# Estimates from a network trained on simulations for known or invented materials

formula	theory	remark	work of separation per unit area [J m⁻²]
P63/mmc Ta2GaC(0001) on Fm-3m TaN(100)	ML-r²SCAN+rVV10	this method failed a lab check	3.76
CaMnO₃(010)/rhombohedral Al₂O₃(011̄2) junction, coincidence cell 3	ML-r²SCAN+rVV10	this method failed a lab check	2.66